Rough figures, taken from calculations and perturbed at random.

Q: What is the approximate HSE06+SOC segregation energy relative to the bulk for the phosphorus dopant replacing germanium at site 1 of atomic plane 3 (coordinated by 4 Ge) at the interface between germanium and amorphous Ni₀.₅₀Ge₀.₅₀, sample 3? A: -0.80 eV.
Modelling the delafossite PtCoO₂(011̄2)/tetragonal Sr₂ZnN₂(110) interface (remark: this method failed a lab check: a barrier's change between two metals on one substrate) with approximate r2SCAN+rVV10 with HSE06 band edges, one finds that the n-SBH is about 1.1 eV.
The value we adopt for the approximate DFT-r2SCAN relative energy of an interstitial in bulk germanium (main interface site as zero) of O_i at the Ge/Si₀.₂₅Ge₀.₇₅(001) heterointerface (1.59·10¹⁴ at./cm²) (remark: the alloy is an ordered stand-in) is 1.83 eV.
The approximate r2SCAN+rVV10 with HSE06 band edges result for the conduction band offset of HfO₂ with respect to Ag₂GeS₃ of orthorhombic Ag₂GeS₃(100) covered by monoclinic HfO₂(111̄) is about 2.2 eV.
Evaluating the solute-vacancy binding energy (positive when binding is favorable) for migration of the Ta_Ni–v_Ni pair in fcc Ni with approximate DFT-r2SCAN gives 0.1 eV.
Question: For interstitial P (Pᵢ) diffusion in rhombohedral LiTaO₃ (q=+3), what is the migration energy for two-dimensional diffusion in the (0 0 1) plane in approximate DFT-r2SCAN? Answer: about 3.36 eV.
Approximate DFT-HSE06 puts the association energy (neutral defects, isolated defects minus complex) for a defect pair of Zr incorporated on the Ga sublattice and Fe incorporated on the Ga sublattice in β-Ga₂O₃ at 1.24 eV.
If approximate DFT-r2SCAN is used for migration of the Ru_Cu–v_Cu pair in fcc Cu, the resulting solute-vacancy binding energy (positive when binding is favorable) is 0.02 eV.
The approximate r2SCAN (Ansatz, relaxing) segregation energy normalised per defect for a Σ9(114) GB in tungsten with interstitial B at site 1 in a 2-fold supercell is -4.07 eV.
System: a (11-23) grain boundary in Ru with F in hole 1; functional: approximate DFT-r2SCAN; segregation energy normalised per defect: -2.2 eV.
The approximate r2SCAN with HSE06 band edges prediction for the n-SBH of the β-Ga₂O₃(001)/V₂B₃ interface (remark: this method failed its lab check) is about 0.34 eV.
